Properties predicted by machine learning (not simulated directly).

1. Sc$_{2}$Co$_{2}$Si$_{2}$C [C2/m]: ML-DFT-r2SCAN least unscreened plasma energy over polarisations 2.56 eV
2. YFe8Na4 [I4/mmm]: ML-DFT-r2SCAN least unscreened plasma energy over polarisations 2.04 eV